Calculated results with some random noise added

{"compound": "monoclinic HfO₂", "system": "N at the O position complexed with Y at the Hf position (NO–YHf)", "method": "approximate HSE06", "remark": "the host may rearrange around N_O–Y_Hf(+1)", "E_b (N_O•• + Y_Hf′ -> (N_O–Y_Hf)•, positive means attraction) [eV]": 0.47}